A fitted model's guesses for real and hypothetical materials (not first-principles results).

compound, functional, interface energy E_int [J/m2]
CdS(0001)/Mg interface, ML-r2SCAN, -1.8
InP(110)/RhPb₂ interface, ML-r2SCAN, 0.5
Ti5Ge3 on diamond(001), ML-r2SCAN, 3.4
GaN(000-1)/LaGa₂ interface, ML-r2SCAN, 1.1
AlGaSb₂(001)/PtCoO₂ interface, ML-r2SCAN, -3.6
Ge(111)/VGe₂ interface, ML-r2SCAN, 1.2
β-Ga₂O₃(001)/Zn interface, ML-r2SCAN, 1.0
TiN on BAs(001), ML-r2SCAN, 1.7
Ge(100)/ZrSi interface, ML-r2SCAN, 0.9
ZrOs on 6H-SiC(000-1), ML-r2SCAN, 2.1
InAlP₂(110)/SrVO₃ interface, ML-r2SCAN, -1.4
ZnTe(001)/ScPt₃ interface, ML-r2SCAN, 0.8
AlGaN₂(0001)/Lu₅Si₃ interface, ML-r2SCAN, -0.2
InGaAs₂(001)/PdCu interface, ML-r2SCAN, 0.2
CdSe(000-1)/YSe interface, ML-r2SCAN, -1.0
GaP(100)/HfRh₃ interface, ML-r2SCAN, 0.0
CdTe(001)/TaIr interface, ML-r2SCAN, 1.3
CdS(0001)/TaV₂ interface, ML-r2SCAN, -0.4
AlGaAs₂(110)/WSi₂ interface, ML-r2SCAN, 2.0
AlGaAs₂(001)/YZn₁₂ interface, ML-r2SCAN, 0.6
GaN(10-10)/Eu interface, ML-r2SCAN, -0.3
GaN(10-10)/PtGe₂ interface, ML-r2SCAN, 1.4
"Si(100)/TaS₂ interface, with segregated W", ML-r2SCAN, 0.7
InGaAs₂(001)/α-FeSi₂ interface, ML-r2SCAN, 1.8
AlN(0001)/HfB₂ interface, ML-r2SCAN, 2.3
Ge(110)/NbNi₃ interface, ML-r2SCAN, 0.7
NbMnGe on SiGe(110), ML-r2SCAN, 1.6
GaN(10-10)/TaGe₂ interface, ML-r2SCAN, 1.7
ZnTe(001)/NiGa interface, ML-r2SCAN, 1.0
Zr5Si3 on c-BN(001), ML-r2SCAN, 3.4
Cd on Ga2AsSb(001), ML-r2SCAN, 0.5
CdTe(001)/RhSi interface, ML-r2SCAN, 1.3